Values estimated by a neural network for possibly hypothetical materials (not simulated directly).

ML-HSE run on AgCuHgSiSe₄ (I4̄, No. 82), Ho atom occupying an Ag lattice site (remark: further charges may be stable; 4f levels left out) finished: (1+/0) CTL above the VBM = 0.81 eV
ML-r2SCAN+rVV10 with HSE06 band edges run on rhombohedral ZnBe3Se4 (R3m), selenium self-interstitial (Se_i) (remark: further charges may be stable) finished: (1+/0) CTL above the VBM = 0.30 eV
ML-HSE run on In2TeS5 (P1), Cl on S's site (remark: further charges may be stable) finished: (1+/0) CTL above the VBM = 1.55 eV
ML-r2SCAN with HSE06 band edges run on cubic CdZn7Se8 (F-43m), hafnium substitutional on cadmium (HfCd) (remark: further charges may be stable) finished: (1+/0) CTL above the VBM = 2.09 eV
ML-DD-RSH-CAM run on triclinic CaSc2Te6S (P-1), antisite scandium on the calcium sublattice (ScCa) (remark: further charges may be stable) finished: (1+/0) CTL above the VBM = 0.88 eV
ML-HSE run on orthorhombic ZnNaP (Pnma), silicon substitutional on phosphorus (SiP) (remark: further charges may be stable) finished: (1+/0) CTL above the VBM = 0.01 eV
ML-r2SCAN with HSE06 band edges run on InGaO3 (P63/mmc), interstitial H (remark: further charges may be stable) finished: (1+/0) CTL above the VBM = 3.27 eV
ML-HSE run on cubic ZnCd3S4 (P-43m), antisite cadmium on the sulfur sublattice (CdS) (remark: further charges may be stable) finished: (1+/0) CTL above the VBM = 1.94 eV
ML-r2SCAN with HSE06 band edges run on B1 AlN, chlorine substitutional on nitrogen (ClN) (remark: further charges may be stable) finished: (1+/0) CTL above the VBM = 5.16 eV
ML-HSE run on cubic Lu3Y5O12 (Ia-3d), zirconium substitutional on yttrium (ZrY) (remark: further charges may be stable) finished: (1+/0) CTL above the VBM = 4.79 eV
ML-r2SCAN with HSE06 band edges run on scheelite-type CaSeO4, fluorine substitutional on oxygen (FO) (remark: further charges may be stable) finished: (1+/0) CTL above the VBM = 2.71 eV
ML-HSE run on orthorhombic Ca2TiO4 (Pnma), oxygen self-interstitial (O_i) (remark: further charges may be stable) finished: (1+/0) CTL above the VBM = 0.81 eV
ML-HSE run on CsRbSe3 (Cmc21), interstitial Se (remark: further charges may be stable) finished: (1+/0) CTL above the VBM = 0.34 eV
ML-DD-RSH-CAM run on triclinic Cs3AcV2O8 (P-1), nitrogen substitutional on oxygen (N_O) (remark: further charges may be stable) finished: (1+/0) CTL above the VBM = 3.09 eV
ML-HSE run on rhombohedral ZnGeO3 (R3c), interstitial hydrogen atom (H_i) (remark: further charges may be stable) finished: (1+/0) CTL above the VBM = 3.67 eV
ML-HSE run on rhombohedral YRhH6 (R-3m), vacancy on the yttrium sublattice (VY) (remark: further charges may be stable) finished: (1+/0) CTL above the VBM = 0.83 eV
ML-DD-RSH-CAM run on Ba2MgSb2 (Cmc21), Sb vacancy (remark: further charges may be stable) finished: (1+/0) CTL above the VBM = 1.29 eV
ML-r2SCAN+rVV10 with HSE06 band edges run on monoclinic Mg2CdTe3 (Cc), manganese substitutional on magnesium (MnMg) (remark: further charges may be stable) finished: (1+/0) CTL above the VBM = 0.01 eV
ML-DD-RSH-CAM run on hexagonal CsTaW3Se2S6 (P63/mmc), lithium substitutional on selenium (LiSe) (remark: further charges may be stable) finished: (1+/0) CTL above the VBM = 0.86 eV
ML-HSE run on cubic RuSn (P213), tin self-interstitial (Sn_i) (remark: further charges may be stable) finished: (1+/0) CTL above the VBM = 0.49 eV
ML-HSE run on monoclinic Ba2CaWO6 (P21/c), vacancy on the oxygen sublattice (VO) (remark: further charges may be stable) finished: (1+/0) CTL above the VBM = 4.09 eV
ML-DD-RSH-CAM run on monoclinic WO(P2O7) (C2/m), tantalum substitutional on tungsten (TaW) (remark: further charges may be stable) finished: (1+/0) CTL above the VBM = 1.58 eV
ML-HSE run on tetragonal AgCd2InS4 (I-42m), iodine substitutional on sulfur (IS) (remark: further charges may be stable) finished: (1+/0) CTL above the VBM = 1.76 eV
ML-HSE run on Ra2SiS4 (Pnma), S vacancy (remark: further charges may be stable) finished: (1+/0) CTL above the VBM = 1.70 eV